Surrogate-model predictions

With surrogate r2SCAN+rVV10, we obtain for KHgF3(100) [Pm-3m]/AgScO2(0001) [R-3m] a work of separation of 1.22 J/m².
Calculations on ThRh3(110) [Pm-3m]/KTbS2(10-14) [R-3m] with surrogate r2SCAN+rVV10 (remark: this method failed a lab check: work of separation) yield a work of separation of 1.95 J/m².
With surrogate r2SCAN+rVV10, we obtain for P42/mnm ZnF2(100) on F-43m InSb(110) a work of separation of 0.6 J/m².
Calculations on SrHg(100) [Pm-3m]/YSi2(10-11) [P6/mmm] with surrogate r2SCAN+rVV10 yield a work of separation of 1.49 J/m².
With surrogate r2SCAN+rVV10, we obtain for ZnSnP2(110) [I-42d]/LaCrO3(001) [Pnma] a work of separation of 1.57 J/m².
Calculations on Hf(10-10) [P63/mmc]/Gd2BiO2(101) [I4/mmm] with surrogate r2SCAN+rVV10 yield a work of separation of 2.74 J/m².
With surrogate r2SCAN+rVV10, we obtain for PaAs2(001) [P4/nmm]/PbClF(001) [P4/nmm] (remark: this method failed a lab check: work of separation) a work of separation of 0.97 J/m².
With surrogate r2SCAN+rVV10, we obtain for NbTe4(110) [P4/mcc]/YbSi2(10-11) [P6/mmm] a work of separation of 0.68 J/m².